A fitted model's guesses for materials that may not exist (not first-principles results)

the interface of LaAl$_{x}$Lu$_{1-x}$O$_{3}$ (x = 0.5) with AgTaO$_{3}$, pseudomorphic on CaTiO$_{3}$(001) was studied in an ML model of a dielectric-dependent hybrid + spin-orbit coupling (remark: this method failed a lab check), where its E$_{v}$(first layer) - E$_{v}$(second layer) equals -0.5 eV.
the interface of β-Al$_{0.25}$In$_{0.25}$Ga$_{1.5}$O$_{3}$ with β-AlIn$_{x}$Ga$_{1-x}$O$_{3}$ (x = 0.25), pseudomorphic on β-AlGaO$_{3}$(010) was studied in an ML model of a dielectric-dependent hybrid + spin-orbit coupling (remark: this method failed a lab check), where its E$_{v}$(first layer) - E$_{v}$(second layer) equals 0.1 eV.
the interface of K$_{x}$Ag$_{1-x}$NbO$_{3}$ (x = 0.5) with KTaO$_{3}$, pseudomorphic on SrHfO$_{3}$(001) was studied in an ML model of a dielectric-dependent hybrid + spin-orbit coupling (remark: this method failed a lab check), where its E$_{v}$(first layer) - E$_{v}$(second layer) equals 0.4 eV.
NaSbO3/K0.5Ag0.5Ta0.5Nb0.5O3 on SrHf0.25Ti0.75O3(001) was studied in an ML model of a dielectric-dependent hybrid + spin-orbit coupling (remark: this method failed a lab check), where its E$_{v}$(first layer) - E$_{v}$(second layer) equals -1.0 eV.
the interface of NaNbO$_{3}$ with SrTi$_{x}$Ge$_{1-x}$O$_{3}$ (x = 0.25), pseudomorphic on K$_{0.5}$Ag$_{0.5}$TaO$_{3}$(001) was studied in an ML model of a dielectric-dependent hybrid + spin-orbit coupling (remark: this method failed a lab check), where its E$_{v}$(first layer) - E$_{v}$(second layer) equals -0.2 eV.
the interface of NaSbO$_{3}$ with LaAl$_{x}$Sc$_{1-x}$O$_{3}$ (x = 0.25), pseudomorphic on SrZr$_{0.25}$Hf$_{0.75}$O$_{3}$(001) was studied in an ML model of a dielectric-dependent hybrid + spin-orbit coupling (remark: this method failed a lab check), where its E$_{v}$(first layer) - E$_{v}$(second layer) equals -0.4 eV.
the interface of β-Al$_{0.75}$In$_{0.5}$Ga$_{0.75}$O$_{3}$ with β-(Al$_{x}$Ga$_{1-x}$)$_{2}$O$_{3}$ (x = 0.125), pseudomorphic on β-Al$_{0.5}$In$_{0.25}$Ga$_{1.25}$O$_{3}$($\bar{2}$01) was studied in an ML model of a dielectric-dependent hybrid + spin-orbit coupling (remark: this method failed a lab check), where its E$_{v}$(first layer) - E$_{v}$(second layer) equals 0.3 eV.
Within an ML model of a dielectric-dependent hybrid + spin-orbit coupling, the interface of SrZr$_{x}$Ti$_{1-x}$O$_{3}$ (x = 0.75) with Ba$_{x}$Pb$_{1-x}$HfO$_{3}$ (x = 0.5), pseudomorphic on SrHfO$_{3}$(001) (remark: this method failed a lab check) is found to have an E$_{v}$(first layer) - E$_{v}$(second layer) of -0.7 eV.
Within an ML model of a dielectric-dependent hybrid + spin-orbit coupling, β-Al0.75Ga1.25O3/β-AlIn0.5Ga0.5O3 on β-Al1.5In0.5O3(010) (remark: this method failed a lab check) is found to have an E$_{v}$(first layer) - E$_{v}$(second layer) of 0.1 eV.
the interface of SrZr$_{x}$Hf$_{1-x}$O$_{3}$ (x = 0.75) with SrSnO$_{3}$, pseudomorphic on Ba$_{0.5}$Pb$_{0.5}$TiO$_{3}$(001) was studied in an ML model of a dielectric-dependent hybrid + spin-orbit coupling (remark: this method failed a lab check), where its E$_{v}$(first layer) - E$_{v}$(second layer) equals 0.2 eV.
the interface of SrHf$_{x}$Ge$_{1-x}$O$_{3}$ (x = 0.25) with SrHfO$_{3}$, pseudomorphic on KTaO$_{3}$(001) was studied in an ML model of a dielectric-dependent hybrid + spin-orbit coupling (remark: this method failed a lab check), where its E$_{v}$(first layer) - E$_{v}$(second layer) equals 0.5 eV.
PbZrO3/PbSnO3 on SrZr0.75Sn0.25O3(001) was studied in an ML model of a dielectric-dependent hybrid + spin-orbit coupling (remark: this method failed a lab check), where its E$_{v}$(first layer) - E$_{v}$(second layer) equals 0.3 eV.